# ML estimates for known or invented materials (not simulated directly)

an Al$_{0.1875}$Ga$_{0.8125}$As$_{0.25}$P$_{0.75}$/GaSb heterostructure, pseudomorphic on Si$_{0.5}$Ge$_{0.5}$(001) was studied in ML-HSE06 + spin-orbit coupling (remark: this method failed a lab check), where its conduction band offset of the second layer with respect to the first layer equals 0.02 eV.